Estimates, from a fitted model

Each compound, then its ML-estimated fundamental band gap [electron-volts]
CuHgSbSe3 is 0.90
K3Rb6B2SbP4 is 1.85
Nd2Se0.75S0.25O2 is 3.45
CsLaZnS3 is 3.54
GeBi4S7 (space group P-3m1) is 0.82
H5B3O10 is 5.67
BiP3(IrO4)3 is 2.13
Gd3.75Sc0.25S6 is 2.31
BaNiSO is 1.03
K3Sb2Br9 is 2.48
ErNbSe4 is 1.01
Na2.8Au1.2MgGe2Se6 is 2.02
K2Zn2.4Hg0.6Se4 is 2.38
Ba2NbAlO6 (space group I4/m) is 3.84
K3Mn2BiO6 (space group C2/m) is 1.58
Cs2Fe2NiS5 is 0.92
Ag5AlTe4 is 1.18
Rb2ZnSe2 is 3.39
Cu0.55Ga0.72Ge0.28S2 (space group I-42d) is 2.41
AlCo2SbO6 (space group Pnma) is 2.79
La(CuTe)3 is 0.53
Ni0.94Cu0.06H2O2 (space group P-3m1) is 3.05
Cd3S4 is 2.00
Nd0.8Yb1.2SO2 is 3.21
KTaS2O7 is 4.44
Ca2ZnSb2 is 0.71
Li2ZrSe2O6F2 is 4.83
Tl1.92Zn0.98Ge0.162Sn0.018Si0.85Se4 (space group Pmn21) is 1.88
LaTeF is 1.76
Zn2AgInSe4 is 1.42
In0.2Ga0.8As0.93P0.07 is 1.26
Si0.9Ge0.1SNi is 0.81